Surrogate-model predictions

At the ML-predicted r²SCAN+rVV10 level, a cubic FeCo(110)/tetragonal BiOI(001) junction (remark: this method failed a lab check: work of separation) shows a work of separation of 0.8 J/m². At the ML-predicted r²SCAN+rVV10 level, Pb(111) deposited on W5Si3-structured W5Si3(101) (remark: this method has passed no lab check, and failed one on pairs that react) shows a work of separation of 1.82 J/m². At the ML-predicted r²SCAN+rVV10 level, P3221 SiO2(01-11) on R-3c GaF3(10-14) shows a work of separation of 1.72 J/m². According to ML-predicted r²SCAN+rVV10, a cubic HfC(100)/orthorhombic TiSi(210) junction has a work of separation of 2.04 J/m². At the ML-predicted r²SCAN+rVV10 level, a face-centered cubic Pd(111)/orthorhombic Y4C5(010) junction shows a work of separation of 3.75 J/m². At the ML-predicted r²SCAN+rVV10 level, a trigonal Ti6O(0001)/cubic Laves phase YRh2(111) junction shows a work of separation of 3.85 J/m². At the ML-predicted r²SCAN+rVV10 level, Pm-3m Sc3InN(100) on P-62m TaN(11-20) shows a work of separation of 3.34 J/m². According to ML-predicted r²SCAN+rVV10, a hexagonal Tc(0001)/body-centered cubic Li(100) junction has a work of separation of 2.23 J/m². According to ML-predicted r²SCAN+rVV10, Pm-3m TmIn3(110) on Fm-3m CdO(100) (remark: this method failed a lab check: work of separation) has a work of separation of 1.74 J/m². At the ML-predicted r²SCAN+rVV10 level, a hexagonal La(0001)/tetragonal Nb21S8(110) junction shows a work of separation of 2.93 J/m². At the ML-predicted r²SCAN+rVV10 level, Pnma Cs2S(101) on R-3m AgScO2(0001) shows a work of separation of 1.47 J/m². At the ML-predicted r²SCAN+rVV10 level, I4/m Nb21S8(100) on I4/mmm In(001) shows a work of separation of 2.24 J/m². At the ML-predicted r²SCAN+rVV10 level, a hexagonal Cd(0001)/hexagonal BN(0001) junction (remark: this method failed a lab check: work of separation) shows a work of separation of 0.35 J/m². At the ML-predicted r²SCAN+rVV10 level, P4/nmm ZrSiSe(001) on P-6m2 TaN(10-10) shows a work of separation of 0.41 J/m². According to ML-predicted r²SCAN+rVV10, a cubic Laves phase MgCu2(110)/A15 W(110) junction has a work of separation of 4.64 J/m². According to ML-predicted r²SCAN+rVV10, an orthorhombic Ru5Si3(010)/tetragonal AgGaS2(110) junction (remark: this method failed a lab check: work of separation) has a work of separation of 2.07 J/m². According to ML-predicted r²SCAN+rVV10, a trigonal PtSe2(0001)/orthorhombic Cu2CdGeS4(010) junction (remark: this method failed a lab check: work of separation) has a work of separation of 0.41 J/m². According to ML-predicted r²SCAN+rVV10, a face-centered cubic Rh(100)/orthorhombic PtF4(100) junction (remark: this method failed a lab check: work of separation) has a work of separation of 1.76 J/m². At the ML-predicted r²SCAN+rVV10 level, a tetragonal ZnP2(001)/cubic AlAs(100) junction shows a work of separation of 1.01 J/m². At the ML-predicted r²SCAN+rVV10 level, an orthorhombic Pd7Se4(010)/cubic LaSe(100) junction shows a work of separation of 2.33 J/m². At the ML-predicted r²SCAN+rVV10 level, a trigonal Ti2O(10-10)/cubic YN(100) junction (remark: this method failed a lab check: work of separation) shows a work of separation of 2.04 J/m². According to ML-predicted r²SCAN+rVV10, a tetragonal HgI2(001)/cubic CaTe(100) junction has a work of separation of 0.36 J/m². At the ML-predicted r²SCAN+rVV10 level, Pnma Ni2Ge(101) on Fm-3m BaS(100) (remark: this method failed a lab check: work of separation) shows a work of separation of 1.19 J/m². At the ML-predicted r²SCAN+rVV10 level, a hexagonal Hf(10-10)/tetragonal Co2B(211) junction shows a work of separation of 4.74 J/m². At the ML-predicted r²SCAN+rVV10 level, a cubic Laves phase NdMg2(100)/tetragonal Ni3P(110) junction shows a work of separation of 2.72 J/m². At the ML-predicted r²SCAN+rVV10 level, Fm-3m GeTe(100) on Immm Na2PtO2(001) shows a work of separation of 0.39 J/m². According to ML-predicted r²SCAN+rVV10, a tetragonal TiAlN2(001) [rock salt (100)]/orthorhombic BaAg2(011) junction has a work of separation of 1.08 J/m². According to ML-predicted r²SCAN+rVV10, Pm-3m ZrIr3(110) on Pm-3n W(100) has a work of separation of 6.38 J/m². At the ML-predicted r²SCAN+rVV10 level, Fm-3m Co2FeAl(110) on Fm-3m Au(100) shows a work of separation of 3.37 J/m². According to ML-predicted r²SCAN+rVV10, CuAu(101) deposited on molybdenum disilicide-structured WSi2(110) (remark: this method has passed no lab check, and failed one on pairs that react) has a work of separation of 2.92 J/m². According to ML-predicted r²SCAN+rVV10, a hexagonal WN(0001)/orthorhombic AlGaN2(100) [wurtzite (11-20)] junction (remark: this method failed a lab check: work of separation) has a work of separation of 4.4 J/m². According to ML-predicted r²SCAN+rVV10, a cubic PdCu3(110)/orthorhombic YF3(010) junction (remark: this method failed a lab check: work of separation) has a work of separation of 0.51 J/m².